Surrogate-model predictions

Pt(111)/Pt$_{2}$Ge$_{3}$(100) interface | ML-r²SCAN+rVV10 | ideal work of separation (W$_{sep}$): 3.66 J m⁻²
Ni$_{2}$Si(100)/HfN(100) interface | ML-r²SCAN+rVV10 | ideal work of separation (W$_{sep}$): 3.55 J m⁻²
Zr$_{5}$Al$_{3}$C(10$\bar{1}$1)/TiAl(001) interface | ML-r²SCAN+rVV10 | ideal work of separation (W$_{sep}$): 3.65 J m⁻²
BaSe(100)/SmSF(001) interface | ML-r²SCAN+rVV10 | ideal work of separation (W$_{sep}$): 0.31 J m⁻²
NiS(02$\bar{2}$1)/MoP$_{2}$(111) interface | ML-r²SCAN+rVV10 | ideal work of separation (W$_{sep}$): 2 J m⁻²
SrNb$_{4}$O$_{6}$(001)/Zr$_{3}$O(0001) interface | ML-r²SCAN+rVV10 | ideal work of separation (W$_{sep}$): 2.41 J m⁻²
Na$_{3}$AgO$_{2}$(110)/SrF$_{2}$(110) interface | ML-r²SCAN+rVV10 | ideal work of separation (W$_{sep}$): 1.01 J m⁻²
Pd$_{7}$Se$_{4}$(100)/TaON(100) interface | ML-r²SCAN+rVV10 (remark: this method failed a lab check: work of separation) | ideal work of separation (W$_{sep}$): 1.07 J m⁻²
Ru(10$\bar{1}$0)/MoN(10$\bar{1}$0) interface | ML-r²SCAN+rVV10 | ideal work of separation (W$_{sep}$): 4.42 J m⁻²
Mo(100)/FeCo(110) interface | ML-r²SCAN+rVV10 | ideal work of separation (W$_{sep}$): 4.62 J m⁻²
Nb$_{3}$Sn(110)/B(01$\bar{1}$2) interface | ML-r²SCAN+rVV10 (remark: this method failed a lab check: work of separation) | ideal work of separation (W$_{sep}$): 4.48 J m⁻²
Pt$_{3}$Sn(111)/rutile-structured SnO$_{2}$(100) interface | ML-r²SCAN+rVV10 (remark: this method failed a lab check: a work of adhesion's change between two substrates) | separation work: 1.26 J m⁻²